Formula, System, Theory, Remark, Result
crystalline Zr3TiN4/a-HfO2, -, ML-r²SCAN, a learned potential made the glass, unrelaxed work of separation 2.15 J/m²
beta-Ti, dilute limit of Al doping, ML-r²SCAN, -, heat of solution from its element -1.02 eV